Approximate values from a learned model (not simulated directly)

ML-r2SCAN+rVV10 gives the cesium silver antimonide Cs2AgSb [Cmcm, orthorhombic] (temperature: 300 K) a median free path (heat carriers) of 9.1 nm.
ML-DFT-r2SCAN predicts that the silver bismuth aluminum selenide Ag2BiAlSe4 [Pmn21, orthorhombic] (temperature: 300 K) has a median free path (heat carriers) of 7.2 nm.
ML-r2SCAN+U gives BaRaMn2V4O16 [R-3m, rhombohedral] (temperature: 300 K) a median free path (heat carriers) of 9.1 nm.
ML-DFT-r2SCAN predicts that the zinc magnesium selenide ZnMgSe2 [Cm, monoclinic] (temperature: 300 K) has a median free path (heat carriers) of 115 nm.
ML-DFT-r2SCAN gives CaPd(AlO3)2 [R-3, rhombohedral] (temperature: 300 K) a median free path (heat carriers) of 49 nm.
ML-r2SCAN+rVV10 predicts that the potassium rubidium tin antimonide K7RbSnSb4 [P-421m, tetragonal] (temperature: 300 K) has a median free path (heat carriers) of 21.1 nm.
ML-r2SCAN+U gives the calcium manganese titanium oxide Ca2MnTiO6 [P21/c, monoclinic] (temperature: 300 K) a median free path (heat carriers) of 27.4 nm.
ML-DFT-r2SCAN gives the scandium gallium oxide Sc3GaO6 [Cmc21, orthorhombic] (temperature: 300 K) a median free path (heat carriers) of 23.1 nm.
ML-r2SCAN+U gives the barium tin oxide BaSn2O4 [P21/m, monoclinic] (temperature: 300 K) a median free path (heat carriers) of 29.9 nm.
ML-r2SCAN+rVV10 gives Ca6Te3SeO2 [C2/m, monoclinic] (temperature: 300 K) a median free path (heat carriers) of 27.8 nm.
ML-DFT-r2SCAN gives the magnesium aluminum telluride Mg4Al2Te7 [I-4, tetragonal] (temperature: 300 K) a median free path (heat carriers) of 111 nm.
ML-r2SCAN+rVV10 gives PH2 [P-1, triclinic] (temperature: 300 K) a median free path (heat carriers) of 11.2 nm.